Predictions of a model fitted to DFT for possibly hypothetical materials.

Q: What does ML-r2SCAN with HSE06 band edges give for O vacancy in LiRhO2 (space group R-3m) (remark: further charges may be stable)?
A: The acceptor ionization energy (0/-) is 2.18 eV.

Q: What does ML-DFT-r2SCAN give for Co2NiRh (space group I4/mmm)?
A: The Drude plasma energy ħΩ_p is 6.35 eV.

Q: What does ML-r2SCAN+rVV10 give for Ga2Po5 (space group I4/m)?
A: The mh is 0.33 m₀.

Q: What does ML-DFT-r2SCAN give for F in Co at 900 K?
A: The segregation free energy at grain boundaries (ΔF_seg) is -1.24 eV.